Machine-learning estimates, not calculations

With estimated HSE06, we obtain for the Mg–B complex (Mg_Si–B_C) in 4H-silicon carbide (remark: shallow levels aren't counted) a double donor level (2+/+) above E_v of 0.11 eV.